Estimated by a model fitted to DFT

alpha-aluminum(III) oxide (R-3c), K(Al)-Ta(Al) pair by ML-HSE06 => binding energy Eb (neutral defects, energy released on pairing) 9.28 eV
beta-trisilicon tetranitride, Mg(Si)-Na(i) pair by surrogate HSE06 => binding energy Eb (Mg(Si) (q = 0) + Na(i) (q = +1) → (Mg(Si)-Na(i)) (q = +1), energy released on pairing) 0.56 eV
tungstenite (tungsten(IV) sulfide) (P6_3/mmc), Ca(W)-Sn(W) pair by ML-predicted HSE06 => binding energy Eb (Ca(W) (q = -1) + Sn(W) (q = 0) → (Ca(W)-Sn(W)) (q = -1), energy released on pairing) 0.67 eV
wurtzite GaN (P63mc), vacancy of N next to interstitial F by ML-HSE06 => binding energy Eb (V(N) (q = +1) + F(i) (q = -1) → (V(N)-F(i)) (q = 0), energy released on pairing) 1.72 eV
zinc-blende InP (F-43m), vacancy of P next to interstitial F by surrogate HSE06 => binding energy Eb (V(P) (q = +1) + F(i) (q = -1) → (V(P)-F(i)) (q = 0), energy released on pairing) 1.36 eV
InGaZnO4 (P2/m), Hf on Ga's site next to Li on Zn's site, an ordered alloy by ML-HSE06 => binding energy Eb (neutral defects, energy released on pairing) 2.91 eV
rutile tin(IV) oxide, C(i)-Fe(i) pair by estimated HSE06 => binding energy Eb (neutral defects, energy released on pairing) 1.33 eV
cubic red copper oxide (Pn-3m), Fe(Cu)-Li(i) pair by ML-HSE06 => binding energy Eb (EF at midgap, energy released on pairing) -0.06 eV
rock-salt magnesium monoxide, C(Mg)-La(Mg) pair by estimated HSE06 => binding energy Eb (neutral defects, energy released on pairing) 2.26 eV
gallium arsenide, bromine on the arsenic site neighboring sodium on the gallium site by ML-predicted HSE06 => binding energy Eb (neutral defects, energy released on pairing) 3.55 eV
sinoite (disilicon dinitride oxide), K(i)-Li(i) pair by surrogate HSE06 => binding energy Eb (EF at the CBM, energy released on pairing) -0.16 eV
quartz (silicon(IV) oxide) (P3_221), Ca(Si)-K(i) pair by ML-estimated HSE06 => binding energy Eb (neutral defects, energy released on pairing) 7.11 eV
wurtzite aluminium nitride (P6_3mc), Y(Al)-K(i) pair by ML-predicted HSE06 => binding energy Eb (Y(Al) (q = 0) + K(i) (q = +1) → (Y(Al)-K(i)) (q = +1), energy released on pairing) 0.17 eV
wurtzite ZnO (P63mc), interstitial Mn next to interstitial Ni by ML-HSE06 => binding energy Eb (Mn(i) (q = 0) + Ni(i) (q = +1) → (Mn(i)-Ni(i)) (q = +1), energy released on pairing) 0.5 eV
diamond (carbon), beryllium substitutional complexed with a vanadium substitutional by ML-predicted HSE06 => binding energy Eb (EF at the VBM, energy released on pairing) 3.75 eV
monoclinic zirconium(IV) oxide, Li(Zr)-Na(Zr) pair by ML-estimated HSE06 => binding energy Eb (Li(Zr) (q = -1) + Na(Zr) (q = -1) → (Li(Zr)-Na(Zr)) (q = -2), energy released on pairing) 1.17 eV
BN (F-43m), F on N's site next to Nb on B's site by surrogate HSE06 => binding energy Eb (neutral defects, energy released on pairing) 3 eV
hexagonal lanthanum sesquioxide, Si(La)-Cu(i) pair by surrogate HSE06 => binding energy Eb (Si(La) (q = +1) + Cu(i) (q = +3) → (Si(La)-Cu(i)) (q = +4), energy released on pairing) 0.69 eV
HfSiO4 (I41/amd), vacancy of O next to interstitial Ni by surrogate HSE06 => binding energy Eb (neutral defects, energy released on pairing) 1.19 eV
3C-SiC (F-43m), F on C's site next to O on C's site by estimated HSE06 => binding energy Eb (F(C) (q = +1) + O(C) (q = +1) → (F(C)-O(C)) (q = +2), energy released on pairing) 0.46 eV
zinc-blende aluminium arsenide, Ca(Al)-Ga(As) pair by surrogate HSE06 => binding energy Eb (Ca(Al) (q = -1) + Ga(As) (q = -1) → (Ca(Al)-Ga(As)) (q = -2), energy released on pairing) -0.29 eV
CuAu-I ordered GaInAs2, Mg(Ga)-Ni(In) pair, modeled as an ordered alloy by ML-predicted HSE06 => binding energy Eb (Mg(Ga) (q = -1) + Ni(In) (q = 0) → (Mg(Ga)-Ni(In)) (q = -1), energy released on pairing) 0.13 eV
sphalerite-type cadmium(II) telluride, Al(Cd)-In(Cd) pair by estimated HSE06 => binding energy Eb (Al(Cd) (q = +1) + In(Cd) (q = +1) → (Al(Cd)-In(Cd)) (q = +2), energy released on pairing) -0.21 eV
c-elemental silicon, potassium interstitial defect complexed with a vanadium interstitial defect by estimated HSE06 => binding energy Eb (neutral defects, energy released on pairing) 0.5 eV